Approximate values from a learned model (not simulated directly)

Calculations on La3Ac5O12 in I2_12_12_1, orthorhombic with ML-r2SCAN and HSE06 yield a maximum longitudinal piezoelectric strain coefficient of 0.4 pC/N.

Calculations on RbCo(CO3)F in P-62m, hexagonal with ML-r²SCAN yield a maximum longitudinal piezoelectric strain coefficient of 0.9 pC/N.

Calculations on ZnInGaSe3S in P1 with ML-r2SCAN+rVV10 and r2SCAN yield a maximum longitudinal piezoelectric strain coefficient of 3.8 pC/N.

With ML-PBEsol+U, we obtain for Cs2EuSiO4 in P3_121, trigonal a maximum longitudinal piezoelectric strain coefficient of 1.0 pC/N.

Calculations on Sr4LaYGa2Se5S5 in Cmc21 with ML-r2SCAN+rVV10 and r2SCAN yield a maximum longitudinal piezoelectric strain coefficient of 2.5 pC/N.

Calculations on MgLaAsTe in R3m, rhombohedral with ML-r2SCAN+rVV10 and r2SCAN yield a maximum longitudinal piezoelectric strain coefficient of 3.4 pC/N.

With ML-r2SCAN+rVV10 and r2SCAN, we obtain for BaCaAs2 in P-62m, hexagonal a maximum longitudinal piezoelectric strain coefficient of 1.9 pC/N.

Calculations on MgZn4S5 in Imm2, orthorhombic with ML-r2SCAN+rVV10 and PBEsol+U yield a maximum longitudinal piezoelectric strain coefficient of 2.6 pC/N.